Compound, Space group, System, Method, Remark, Result
Cr2SnPbS6, "C222, #21", -, ML-r2SCAN+rVV10 shifted to the HSE06 gap, -, refractive index at 589 nm (along c) 3.50
Ca5Mg4Ag, "P4/mmm, #123", -, ML-r2SCAN, -, cohesive energy 2.10 eV/atom
PdInF5, "P2_1, #4", -, ML-r2SCAN+U, -, elastic constant (C12) 31 GPa
Zn4Cu3, I4/mmm, -, ML-r2SCAN, "probably metallic, and in good metals electrons carry most of the heat", minimum lattice thermal conductivity 0.89 W/(m K)
Mg3Au2, "I4/mmm, #139", -, ML-r2SCAN, -, reflectance (dip in reflectance) 78.0 %
NbCo5Al4, "P4/mmm, #123", -, ML-r2SCAN, -, cohesive energy with spin-orbit coupling 4.86 eV/atom
Cr(110)/MoSi2(001), -, -, ML-r2SCAN+rVV10, this method failed a lab check, contact angle 69 degrees
aluminium orthovanadate (AlVO4), "I4_1md, #109", -, ML-r2SCAN, -, hole density of states mass 1.79 m_e
TaRu2C, "P2_1/c, #14", (010) slab, ML-r2SCAN, -, tensile surface stress averaged over directions 2.37 N/m
terbium orthoarsenate (TbAsO4), "P2_1/c, #14", -, ML-r2SCAN+rVV10, -, Young's modulus 156 GPa
Sr2PdTiAs4, "P2/m, #10", -, ML-r2SCAN, -, permittivity at 633 nm (ε2) 13.4
NiB(010) covered by Ni2Si(001), -, -, ML-r2SCAN+rVV10, -, contact potential -0.37 eV